Machine-learning estimates (not first-principles results)

Crystal & Space group & Functional & Resistivity times mean free path along best axis [×10⁻¹⁶ Ω m²] \\
\hline
Sn9MgSr2 & P4/mmm & ML-r²SCAN & 19.6 \\